In place of calculations or measurements, all entries below give a machine-learned model's estimate of what the named method would yield. Some random noise has been added.

ML-predicted r2SCAN predicts the relaxed work of separation for Bi(0001) on VC(001) (rock salt structure) with 1.1e15 S atoms per square centimetre where the two meet (remark: not checked against measurements) to be about 0.2 J/m2.
The ML-predicted r2SCAN+rVV10 work of separation after relaxation for Au(001) in contact with V-ended VB2(0001) (aluminium diboride structure) across an interface containing 5.4 atoms of Zr per square nanometre (remark: this method has passed no lab check, and failed one on pairs that react) is 4.11 J/m2.
The relaxed work of separation obtained with ML-predicted r2SCAN for a layer of Cu(111) on a substrate of Sr-ended orthorhombic perovskite-type SrZrO3(101) with B at a dose of 8.9e14 cm^-2 sandwiched between them (remark: not checked against measurements) is about 1.88 J/m².
Going by ML-predicted HSE06, the defect-pair binding energy for a single Sn atom replacing N and Y at a site normally held by N side by side in orthorhombic Si2N2O (remark: all defects neutral) should be 1.7 eV.
Here the work of separation (relaxed separated slabs minus the joined interface, per unit area, with the impurity on its preferred side) for the In(101)/Sr-ended cubic perovskite-type SrMoO3(001) interface with 3.8 atoms/nm² of Al (remark: not checked against measurements) is given by ML-predicted r2SCAN as 0.9 J/m2.
Applied to a vacant site bordered by one Zn and one C in substitutional positions in Si, ML-predicted HSE06 gives the vacancy-dopant cluster binding energy (amount by which the neutral cluster lies below all its isolated neutral parts) as about 2.0 eV.
[ML-predicted HSE06] The neutral-state binding energy for substitutional Li in the first coordination shell of an extra Mn atom between lattice sites in silicon is 2.7 eV.
Our ML-predicted r2SCAN estimate of the segregation energy (dopant energy at the best interface site minus that inside the semiconductor) for Sn substituting for Si at the interface of Si(110) with an overlayer of TiB (remark: an idealized interface) is -0.26 eV.
ML-predicted r2SCAN puts the best-site segregation energy for the Ga-on-Si substitution at the boundary between Si(001) and a film of RuZn3 (relaxed from COD 7007706) (remark: an idealized interface) at -1.64 eV.
The best-site segregation energy (interface minus semiconductor interior) that ML-predicted r2SCAN assigns to Nb on Si(110) with Al on a host lattice site at the interface (remark: an idealized interface) is -1.4 eV.
The entry for the F-on-O substitution directly beside La substituting for Zn in ZnO (P63mc) records the ML-predicted HSE06 pairing energy (isolated neutral defects minus neutral pair, positive if bound) as 0.4 eV.
The interfacial work of separation obtained with ML-predicted r2SCAN for Mg-ended cubic perovskite-type KMgF3(001) covered first with F at a dose of 8.9e14 cm^-2 and then with Ni(001) (remark: not checked against measurements) is about 0.3 J/m2.
If ML-predicted HSE06 is used for substitutional C on the Si site and Co at an interstitial site side by side in Si, the resulting pair binding strength (energy by which the neutral pair lies below its separate neutral constituents) is 0.37 eV.
The minimum segregation energy (interface minus semiconductor interior, at the most favourable site) for an interstitial Pt atom at the Si(001) face beneath a layer of Mo (remark: an idealized interface), according to ML-predicted r2SCAN, is -1.72 eV.
